NiMn₄Br₈ in #166
functional: ML-r2SCAN+U+rVV10
hole mass: 2.27 m_0

CsKSnSb₂ in #12
functional: ML-r2SCAN+rVV10
hole mass: 0.94 m_0

Ge₁₃H₁₅IO₄ in #1
functional: ML-r2SCAN+rVV10
hole mass: 2.15 m_0

Li₃Ga₂N₃ in #186
functional: an ML model of a calculation of effective masses (r2SCAN on HSE06's structure, without spin-orbit coupling)
⟨mh*⟩: 1.49 m_0

Cd2SiTe4 in Pc
functional: ML-r2SCAN+rVV10
hole mass: 0.66 m_0

LiP₄N₇ in #31
functional: ML-r2SCAN
hole mass: 2.48 m_0

ordered TbMo₀.₄W₀.₆O₄F in #129
functional: ML-r2SCAN
hole mass: 4.1 m_0

Rb2ZnGeP2S9 in P-1
functional: ML-r2SCAN
hole mass: 3.5 m_0